Estimates from a network trained on simulations for materials that may not exist (not simulated directly)

ML-r²SCAN run on Mo9Se26 (Cm) finished: high-frequency dielectric constant ε_∞ (r2SCAN) = 10.0
ML-r²SCAN run on Ca3Hg2Se5 (C2) finished: ion-clamped dielectric constant = 5.90
ML-HSE run on Ca2MnZrO6 (Fm-3m) finished: ion-clamped dielectric constant = 4.95
ML-HSE run on Ba3AgSbO6 (R-3c) finished: ion-clamped dielectric constant = 3.81
ML-r²SCAN run on Na4Li8U3S15 (Cc) finished: high-frequency dielectric constant ε_∞ (r2SCAN) = 5.22
ML-r²SCAN run on SiBr2I2 (P21/c) finished: high-frequency dielectric constant ε_∞ (r2SCAN) = 3.34
ML-r²SCAN run on cubic spinel zinc silicate finished: ion-clamped dielectric constant = 3.65
ML-HSE run on MgBeS2 (Cm) finished: ion-clamped dielectric constant = 4.28